Formula, Space group, System, Method, Result
monoclinic Zr2IrGe, No. 11, (10-3) slab, ML-DFT (r2SCAN), work function φ 4.10 eV
tetragonal ZnCoSe2, No. 115, -, ML-DFT (r2SCAN), bulk elastic modulus 65 GPa